These calculated values have been blurred a little, so none is exact

Q: What does approximate HSE06 give for Si on Ga's site next to interstitial H in CuAu-type InGaAs2 (an ordered alloy)?
A: The binding energy (positive if they attract) (Si_Ga(+1) + H_i(+1) + 2 e⁻ → Si_Ga–H_i(0)) is 0.22 eV.

Task: estimate the approximate HSE06 result for substitutional beryllium on the silicon sublattice paired with a Ti_Si substitution in 4H-SiC (space group P63mc).
Answer: -1/-2 ionization level above the VBM 1.4 eV

Task: estimate the approximate HSE06 result for a Si atom occupying a Zr site paired with a missing O atom in monoclinic ZrO2.
Answer: complex binding energy for total charge +2 1.37 eV

Task: estimate the approximate HSE06 result for the nearest-neighbour configuration of a single Li atom replacing Zn and a single Zn vacancy in wurtzite ZnO (space group P63mc) (remark: Li_Zn probably holds its hole too weakly here).
Answer: association energy for Li_Zn(-1) + v_Zn(+1) → Li_Zn–v_Zn(0) 0.44 eV

Task: estimate the approximate HSE06 result for the Sr_Hf substitutional defect in the first coordination shell of substitutional Sr on the Hf site in monoclinic HfO2 (remark: the host may rearrange around Sr_Hf–Sr_Hf(0); the host may rearrange around Sr_Hf–Sr_Hf(-2)).
Answer: energy of the 0/-2 transition below the conduction band bottom 4.41 eV

Task: estimate the approximate HSE06 result for Si at a site normally held by Hf immediately neighbouring Si occupying one Hf site in HfZrO4 (space group Pc) (an ordered alloy).
Answer: position of the +1/0 level above the VBM 1.27 eV

Q: What does approximate HSE06 give for interstitial zinc diffusion in SiGe (space group F-43m) (ordered zinc-blende, charge +2)?
A: The migration enthalpy (in all three dimensions) is 0.34 eV.

Task: estimate the approximate HSE06 result for Al on Ti's site next to interstitial H in rutile TiO2 (remark: sensitive to the host's soft mode).
Answer: ε(0/-1) above the valence band maximum 2.36 eV

Task: estimate the approximate HSE06 result for interstitial titanium diffusion in BAs (space group F-43m) (zinc-blende, charge +1, unpaired electrons: 3) (remark: If the spin changes on the way, to 1 unpaired electrons, the barrier in r2SCAN could be as low as 2.75 eV; If the spin changes on the way, to 1 unpaired electrons, the barrier in HSE06 could be as low as 2.76 eV).
Answer: long-range migration barrier (in all three dimensions) 3.19 eV

Q: What does approximate HSE06 give for Ta occupying one Sn site and Ga occupying one Sn site side by side in rutile SnO2?
A: The pair binding energy at total charge +1 is 0.79 eV.

Task: estimate the approximate HSE06 result for Mg on Si's site next to P on Si's site in α-quartz SiO2.
Answer: binding energy (positive if they attract) (Mg_Si(-2) + P_Si(+1) → Mg_Si–P_Si(-1)) 3.1 eV

Task: estimate the approximate HSE06 result for the Hf_Si-Mg_Si complex in β-Si3N4 (remark: the host may rearrange around Hf_Si–Mg_Si(+1)).
Answer: E(+1/0) − E_VBM 0.11 eV